A fitted model's guesses for known or invented materials (not first-principles results):

ML-HSE06 + SOC predicts that the GaAsSb (Sb content 43.75%)/Hg0.375Mg0.625S0.4375Se0.5625 heterojunction on a (001) GaSb0.6875P0.3125 substrate (remark: this method failed a lab check) has a ΔE_v (GaAs0.5625Sb0.4375 relative to Hg0.375Mg0.625S0.4375Se0.5625) of 1.52 eV.
ML-HSE06 + SOC predicts that the HgZnTe (Hg content 25%)/ZnCdSe (Zn content 31.25%) heterojunction on a (110) InP substrate (remark: this method failed a lab check) has a ΔE_v (Hg0.25Zn0.75Te relative to Zn0.3125Cd0.6875Se) of 1.19 eV.